CaGe₂O₅(101̄) (P1̄) covered by aluminum arsenide (110) (F4̄3m)
functional: ML-r2SCAN+rVV10 with HSE06 band edges
valence band offset (AlAs relative to CaGe₂O₅): 2.73 eV

sodium lutetium sulfide (101̄4) (R3̄m) covered by Bi₂Te₂Se(0001) (R3̄m)
functional: ML-r2SCAN+rVV10 with HSE06 band edges
valence band offset (Bi₂Te₂Se relative to NaLuS₂): 0.33 eV

P3121 BaZnO2(10-10) on Fm-3m PbS(110), fit 3
functional: ML-r2SCAN+rVV10 with HSE06 band edges
valence band offset (BaZnO₂ relative to PbS): -1.99 eV

SrZnF₄(001) (I4₁/a) covered by silver oxide (100) (Pn3̄m)
functional: ML-r2SCAN+rVV10 with HSE06 band edges
valence band offset (Ag₂O relative to SrZnF₄): 3.97 eV

F-43m BAs(110) on I-42d CuGaS2(110)
functional: ML-r2SCAN+rVV10 with HSE06 band edges
valence band offset (BAs relative to CuGaS₂): 0.87 eV

silver gallium selenide (101) (I4̄2d) covered by titanium disulfide (0001) (P3̄m1)
functional: ML-r2SCAN+rVV10 with HSE06 band edges
valence band offset (TiS₂ relative to AgGaSe₂): 0.08 eV

calcium molybdate (001) (I4₁/a) covered by MgPSe₃(0001) (R3̄)
functional: ML-r2SCAN+rVV10 with HSE06 band edges
valence band offset (MgPSe₃ relative to CaMoO₄): 1.77 eV

AgScSe₂(101̄2) (P3̄m1) covered by disilicon dinitride oxide (110) (Cmc2₁)
functional: ML-r2SCAN+rVV10 with HSE06 band edges
valence band offset (Si₂N₂O relative to AgScSe₂): -2.02 eV

Ba₄Sb₂O(101) (I4/mmm) covered by strontium zirconate (010) (Pnma)
functional: ML-r2SCAN+rVV10 with HSE06 band edges
valence band offset (SrZrO₃ relative to Ba₄Sb₂O): -3.71 eV

potassium trisulfide (110) (Cmc2₁) covered by XeF₃(101̄) (P2₁/c)
functional: ML-r2SCAN+rVV10 with HSE06 band edges
valence band offset (XeF₃ relative to K₂S₃): -2.58 eV

iron diphosphide (101) (Pnnm) covered by ZnPtF₆(011̄2) (R3̄)
functional: ML-r2SCAN+rVV10 with HSE06 band edges
valence band offset (ZnPtF₆ relative to FeP₂): -2.29 eV

Cu₂CdSnTe₄(001) (I4̄2m) covered by silica(001) (I4̄2d)
functional: ML-r2SCAN+rVV10 with HSE06 band edges
valence band offset (SiO₂ relative to Cu₂CdSnTe₄): -4.13 eV

zinc telluride (110) (F4̄3m) covered by platinum dioxide (100) (Pnnm)
functional: ML-r2SCAN+rVV10 with HSE06 band edges
valence band offset (PtO₂ relative to ZnTe): -0.69 eV

gallium arsenide (110) (F4̄3m) covered by dicalcium silicide (001) (Pnma)
functional: ML-r2SCAN+rVV10 with HSE06 band edges
valence band offset (Ca₂Si relative to GaAs): 0.42 eV

zinc monoantimonide (001) (Pbca) covered by barium magnesium tungstate (100) (Fm3̄m)
functional: ML-r2SCAN+rVV10 with HSE06 band edges
valence band offset (Ba₂MgWO₆ relative to ZnSb): -2.84 eV

hafnium oxide (001) (Pbca) covered by calcium carbonate (101̄4) (R3̄c)
functional: ML-r2SCAN+rVV10 with HSE06 band edges
valence band offset (CaCO₃ relative to HfO₂): 0.40 eV